Neural-network predictions for possibly hypothetical materials (not calculations):

non-crystalline Sc₀.₅₄Mg₀.₃₈Y₀.₀₈O₁.₁₆N₀.₁
functional: ML-DFT-HSE06
remark: a learned potential made the glass
estimated band gap including tail states: 4.10 eV

Cu2CdGeSe2S2 (space group Fmm2), In on Cd's site
functional: ML-DD-RSH-CAM
remark: further charges may be stable
transition level ε(+/0) measured from the VBM: 1.58 eV

W₃Ru on top of amorphous SiO₂
functional: ML-DFT-r2SCAN
remark: a learned potential made the glass; this method failed a lab check
effective work function (EWF): 4.24 eV

Pb(111) on B-ended TiB2(0001) (aluminium diboride structure)
functional: ML-r2SCAN+rVV10
remark: this method failed a lab check
interfacial work of separation: 2.09 J/m²

Mn₃Nb₂Ru₄Rh₃ (space group P-6)
functional: ML-DFT-r2SCAN
bulk modulus K: 219 GPa

non-crystalline SiO₂-Lu₂O₃-K₂O (28.1 mol% Lu₂O₃ and 15.8 mol% K₂O, balance SiO₂)
functional: ML-r2SCAN+rVV10
remark: a learned potential made the glass
tensile modulus: 68 GPa

amorphous Sb oxynitride with 20% N
functional: ML-DFT-r2SCAN
remark: a learned potential made the glass
estimated band gap including tail states: 2.12 eV

CsZnScS₃ (space group Fmm2)
functional: ML-DFT-r2SCAN
ε∞: 4.88

BeTi₂Te₄ (space group C2/m)
functional: ML-DFT-r2SCAN
shear modulus μ: 31.9 GPa

junction between HgCdTe (62.5% Hg) and CdMgTe (31.25% Cd) on MgSe₀.₁₈₇₅Te₀.₈₁₂₅(110)
functional: ML-HSE06+SOC
remark: this method failed a lab check
barrier height for holes going from Hg₀.₆₂₅Cd₀.₃₇₅Te to Cd₀.₃₁₂₅Mg₀.₆₈₇₅Te: 0.85 eV

Y₂PdGa (space group R3m), (Ga_Pd + Pd_Ga) defect complex, charge: 0
functional: ML-r2SCAN+rVV10
site-exchange energy for two neighboring atoms: 0.28 eV

BiInO3 (space group Pnma), Bi vacancy, in the growth that favours it most
functional: ML-r2SCAN with HSE06 band edges
remark: further charges may be stable
E_form (EF at midgap): 0.73 eV

AuRu₁₁N₄₈ (space group P1)
functional: ML-r2SCAN+rVV10
shear modulus μ: 24.3 GPa

junction between LaYO₃ and Ba₀.₅Sr₀.₅ZrO₃ on SrZr₀.₅Hf₀.₅O₃(001)
functional: an ML model of a dielectric-dependent hybrid+SOC
remark: this method failed a lab check
barrier height for holes going from LaYO₃ to Ba₀.₅Sr₀.₅ZrO₃: 0.36 eV

Lu₂Ni₃As₂O₁₁ (space group P1)
functional: ML-r2SCAN and HSE06
static dielectric constant: 11.9

fluorite CaF₂, Na dopant on a Ca site (Na_Ca)
functional: ML-DFT-r2SCAN
remark: further charges may be stable
transition level ε(+/0) measured from the VBM: 1.04 eV